Estimates for ideal, clean interfaces

Calculations on tetragonal Cr<sub>5</sub>B<sub>3</sub>(001)/monoclinic ZrSe<sub>3</sub>(001) with ML-estimated r2SCAN+rVV10 (remark: this method failed a lab check: work of separation) yield a work of separation W<sub>sep</sub> of 3.32 J/m^2. With ML-estimated r2SCAN+rVV10, we obtain for cubic K<sub>2</sub>SnCl<sub>6</sub>(111)/cubic BeS(111)A a work of separation W<sub>sep</sub> of 0.53 J/m^2.